formula, system, functional, solution energy E_sol (elemental solute reference) [eV]
metallic rhodium, Fe as a dilute alloying solute, ML-r²SCAN, -0.39